According to an ML model of a dielectric-dependent hybrid+SOC, K0.5Na0.5Ta0.5Nb0.5O3/La0.5Y0.5Al0.25Sc0.75O3 on La0.5Bi0.5ScO3(001) (remark: this method failed a lab check) has a hole barrier from the first layer into the second of 0.1 eV. At the ML model of a dielectric-dependent hybrid+SOC level, the KSb0.75Ta0.25O3/sodium niobate heterojunction on LaScO3(001) (remark: this method failed a lab check) shows a hole barrier from the first layer into the second of -0.4 eV. According to an ML model of a dielectric-dependent hybrid+SOC, β-Al0.25In0.25Ga1.5O3/β-Al1.25In0.5Ga0.25O3 on β-Al0.5Ga1.5O3(010) (remark: this method failed a lab check) has a hole barrier from the first layer into the second of 0.2 eV. According to an ML model of a dielectric-dependent hybrid+SOC, the β-Ga0.5Al1.5O3/β-Al0.5In0.25Ga1.25O3 heterojunction on β-Ga2O3(001) (remark: this method failed a lab check) has a hole barrier from the first layer into the second of -0.3 eV.